Machine-learning estimates, not calculations

Task: estimate the ML-predicted r2SCAN+rVV10 result for the Ca(111)/C-terminated antiperovskite-structured Ti<sub>3</sub>AlC(111) interface (remark: this method has passed no lab check, and failed one on pairs that react).
Answer: work of separation 2.59 J/m²

Task: estimate the ML-predicted r2SCAN+rVV10 result for tetragonal NbAs(103) grown on orthorhombic Ag<sub>2</sub>BaSnS<sub>4</sub>(100) (remark: this method failed a lab check: work of separation).
Answer: work of separation 0.84 J/m²

Q: What does ML-predicted r2SCAN+rVV10 give for monoclinic MoO<sub>2</sub>(010) grown on C15 ZrW<sub>2</sub>(111)?
A: The work of separation is 4.06 J/m².

Task: estimate the ML-predicted r2SCAN+rVV10 result for the Cd(0001)/N-terminated TaN(0001) (tungsten carbide type) interface (remark: this method has passed no lab check, and failed one on pairs that react).
Answer: work of separation 1.53 J/m²

Q: What does ML-predicted r2SCAN+rVV10 give for cubic LaRh<sub>2</sub>(111) grown on cubic Na<sub>2</sub>S(111) (remark: this method failed a lab check: work of separation)?
A: The work of separation is 0.89 J/m².

Task: estimate the ML-predicted r2SCAN+rVV10 result for the Sr(111)/Sr-terminated cubic perovskite-structured SrMoO<sub>3</sub>(001) interface (remark: this method has passed no lab check, and failed one on pairs that react).
Answer: work of separation 0.92 J/m²

Q: What does ML-predicted r2SCAN+rVV10 give for cubic CdF<sub>2</sub>(111) grown on half-Heusler LiZnN(110)?
A: The work of separation is 1.51 J/m².

Task: estimate the ML-predicted r2SCAN+rVV10 result for I4/mmm ZrAl3(001) on P63/mmc Ru2B3(10-12).
Answer: work of separation 4.22 J/m²

Q: What does ML-predicted r2SCAN+rVV10 give for monoclinic Pt<sub>3</sub>Si(10-1) grown on rock-salt ErAs(100)?
A: The work of separation is 2.08 J/m².

Q: What does ML-predicted r2SCAN+rVV10 give for tetragonal BaMoO<sub>4</sub>(101) grown on β-PbF<sub>2</sub>(111)?
A: The work of separation is 0.48 J/m².

Task: estimate the ML-predicted r2SCAN+rVV10 result for tetragonal ZnGa<sub>2</sub>Te<sub>4</sub>(100) grown on rocksaline MgMoN<sub>2</sub>(10-12).
Answer: work of separation 0.86 J/m²

Q: What does ML-predicted r2SCAN+rVV10 give for hexagonal Ti<sub>5</sub>Si<sub>3</sub>(10-10) grown on tetragonal Nb<sub>5</sub>Ge<sub>3</sub>(110)?
A: The work of separation is 4.28 J/m².